Neither calculated nor measured, every value below is a machine-learned model's estimate of what the named method would find. Some random noise has been added.

Entry for Fe at an interstitial site complexed with Ge-site Na (Fe_i–Na_Ge) in zinc-blende SiGe (ordered alloy): surrogate DFT-HSE06 binding energy (positive if they attract) (between neutral defects) = 2.60 eV.
The surrogate DFT-HSE06 value of the binding energy of the complex (neutral pair from neutral constituents, > 0 is attractive) for C<sub>Si</sub>-S<sub>i</sub> in zinc blende SiGe (ordered alloy phase) is about 0.69 eV.
For Au on Si's site next to Ru on Ge's site in zinc-blende SiGe (F-43m, an ordered alloy), the binding energy of the complex (neutral pair from neutral constituents, energy released on pairing) expected from surrogate DFT-HSE06 is about 0.0 eV.
For the complex formed by an yttrium substitutional and a chromium substitutional in silicon, surrogate DFT-HSE06 gives the pairing energy (energy released on pairing) for neutral defects as 2.8 eV.
The predicted pairing energy (neutral pair from neutral constituents, positive if bound) for an indium–carbon defect pair (In_Si–C_i) in elemental silicon, using surrogate DFT-HSE06, is about 1.1 eV.
Question: For a single BiV defect in diamond-cubic Ge (Fd-3m) after capturing the Ta interstitial, what is the incremental binding energy (separate cluster and interstitial minus the combined complex, all neutral) in surrogate DFT-HSE06? Answer: 3.1 eV.
The surrogate DFT-HSE06 number for the association energy (neutral defects, positive = bound) of the complex formed by substitutional copper on the silicon site and substitutional cobalt on the silicon site in zinc-blende Si₀.₅Ge₀.₅ (F4̄3m, no. 216, ordered alloy phase) is 0.19 eV.
Within the surrogate DFT-HSE06 approximation, the capture energy (drop in energy on adding one neutral interstitial to the neutral cluster) for an interstitial Cl atom attached to the vacancy-centred B4V cluster in α-germanium takes the value about 4.62 eV.
Our surrogate DFT-HSE06 estimate of the interstitial trapping energy for a dopant-vacancy complex of composition N2V in diamond cubic Si (Fd-3m) after capturing one Li atom in an interstitial position (remark: all defects neutral) is about 1.6 eV.
For the dopant-decorated vacancy Te4V in diamond cubic Si (Fd-3m) after capturing an interstitial Zr atom, we find the surrogate DFT-HSE06 incremental binding energy (separate cluster and interstitial minus the combined complex, all neutral) to be 0.44 eV.
With the surrogate DFT-HSE06 functional, the neutral-interstitial binding energy for an extra Au atom between lattice sites trapped by a vacancy whose nearest neighbours include three S in elemental silicon works out to 3.22 eV.
Our surrogate DFT-HSE06 estimate of the binding energy (positive if they attract) (between neutral defects) for the Co_{Si}-Vac_{Si} complex in silicon-I is 2.16 eV.
